Surrogate-model predictions

- monoclinic ZrO2 (P21/c), Ca on Zr's site next to Hf on Zr's site: ML-estimated HSE (remark: shallow levels aren't counted) transition level above valence band (0/-2) 1.26 eV
- beta-gallium sesquioxide, Fe_Ga–I_O complex: ML-estimated HSE binding energy (positive if they attract) (Fermi level at mid-gap) 0.14 eV
- alpha-aluminum(III) oxide, As_O–P_O complex: ML-predicted HSE (remark: shallow levels aren't counted) transition level above valence band (+4/+3) 1.38 eV
- 4H-carborundum, Cl_C–Cl_i complex: ML-HSE (remark: shallow levels aren't counted) transition level above valence band (+4/+2) 0.58 eV
- wurtzite gallium mononitride, Ti_Ga–F_i complex: ML-HSE (remark: shallow levels aren't counted) transition level above valence band (+2/+1) 0.23 eV
- hexagonal lanthanum sesquioxide, Cl_i diffusion, singly positive: surrogate r²SCAN migration barrier 1.21 eV
- wurtzite aluminium nitride, interstitial vanadium diffusion, net charge 0: ML-predicted HSE migration barrier 1.89 eV
- monoclinic hafnium(IV) oxide, Li_i–Ni_i complex: ML-estimated HSE binding energy (positive if they attract) (Li_i(0) + Ni_i(-1) → Li_i–Ni_i(-1)) 0.74 eV
- c-boron nitride, O_N–Cr_i complex: ML-estimated HSE (remark: shallow levels aren't counted) transition level above valence band (+2/+1) 2.62 eV
- zinc-blende ZnSe (F-43m), Ta on Zn's site next to interstitial Fe: surrogate HSE binding energy (positive if they attract) (Fermi level at mid-gap) -0.15 eV
- zircon-type hafnium(IV) silicate, As_i diffusion, net charge +5: surrogate r²SCAN migration barrier 1.48 eV
- rutile tin(IV) oxide (P4_2/mnm), Fe_Sn–In_Sn complex: ML-HSE binding energy (positive if they attract) (Fermi level at the conduction band's bottom) 0.1 eV
- anatase (titanium(IV) oxide), C_O–Li_i complex: surrogate HSE (remark: shallow levels aren't counted) transition level above valence band (+5/+2) 3.04 eV
- α-quartz silicon(IV) oxide, vacancy-assisted diffusion of substitutional phosphorus on oxygen sites, singly positive: surrogate HSE migration barrier 4.01 eV
- rock salt magnesium monoxide, Ga_Mg–N_i complex: ML-predicted HSE binding energy (positive if they attract) (between neutral defects) 3.63 eV
- β-trisilicon tetranitride, P_N–H_i complex: surrogate HSE binding energy (positive if they attract) (between neutral defects) 0.5 eV